Values estimated by a neural network for possibly hypothetical materials (not calculations).

CaRu(BO3)2 (space group R-3) / ML-r2SCAN / lattice vibrational free energy at 50 K: 98.0 meV atom⁻¹
Ba2NaSe3 (space group C2/m) / ML-r²SCAN+rVV10 / lattice vibrational free energy at 50 K: 17.6 meV atom⁻¹
Tb2Pt2O7 (space group Fd-3m) / ML-r2SCAN / lattice vibrational free energy at 50 K: 68.4 meV atom⁻¹
orthorhombic Nb<sub>6</sub>Si<sub>5</sub> (space group Ibam, no. 72) / ML-r2SCAN / lattice vibrational free energy at 50 K: 45.7 meV atom⁻¹
tetragonal Sn<sub>2</sub>Ni<sub>3</sub>CuZn<sub>2</sub>Se<sub>8</sub> (space group I-4, no. 82) / ML-r2SCAN / lattice vibrational free energy at 50 K: 26.4 meV atom⁻¹
orthorhombic RuSe<sub>2</sub> (space group Pnnm, no. 58) / ML-r2SCAN / lattice vibrational free energy at 50 K: 38.0 meV atom⁻¹
tetragonal PtInCd<sub>2</sub>Se<sub>4</sub> (space group I-42m, no. 121) / ML-r2SCAN / lattice vibrational free energy at 50 K: 20.6 meV atom⁻¹
rhombohedral AgAl<sub>3</sub>GdB<sub>5</sub>O<sub>14</sub> (space group R-3m, no. 166) / ML-r2SCAN / lattice vibrational free energy at 50 K: 106.3 meV atom⁻¹
monoclinic RhSm<sub>2</sub>Sr<sub>3</sub>KO<sub>10</sub> (space group C2, no. 5) / ML-r2SCAN / lattice vibrational free energy at 50 K: 50.9 meV atom⁻¹
tetragonal Nb<sub>2</sub>Ge (space group I4/mcm, no. 140) / ML-r2SCAN / lattice vibrational free energy at 50 K: 34.1 meV atom⁻¹
monoclinic PbNb<sub>2</sub>N<sub>4</sub>O<sub>12</sub> (space group Cm, no. 8) / ML-r2SCAN / lattice vibrational free energy at 50 K: 88.9 meV atom⁻¹
triclinic NaCsF<sub>6</sub> (space group P1, no. 1) / ML-r2SCAN / lattice vibrational free energy at 50 K: 36.8 meV atom⁻¹